Approximate values: calculated results with some random noise added.

The energy barrier for three-dimensional migration obtained with approximate r²SCAN for interstitial Ar (Ar_i) diffusion in In2O3 (No. 206, bixbyite, neutral) is about 2.5 eV.
The migration energy for two-dimensional diffusion in the (0 0 1) plane obtained with approximate r²SCAN for interstitial Br (Br_i) diffusion in AlN (-1 charge state) (remark: r2SCAN's barrier changed by +0.30 eV from the smaller supercell to the larger, so it may not be converged in the cell's size) is about 1.26 eV.
Based on approximate HSE06, the migration energy for two-dimensional diffusion in the (0 0 1) plane for Ru migration by the interstitial mechanism in ZnO (P63mc, wurtzite, charge +2) (remark: At the highest saddle the closed shell isn't the lowest electronic state; If the spin changes on the way, to 4 unpaired electrons, the barrier in r2SCAN in the smaller cell could be as low as 1.13 eV; If the spin changes on the way, to 2 unpaired electrons, the barrier in r2SCAN could be as low as 1.01 eV; If the spin changes on the way, to 2 unpaired electrons, the barrier in HSE06 could be as low as 1.35 eV) is estimated at 2.2 eV.
With approximate r²SCAN, the energy barrier for three-dimensional migration for migration of the Ga_Al–V_Al pair in Al2O3 (No. 167, corundum, -3 charge state) is about 2.50 eV.
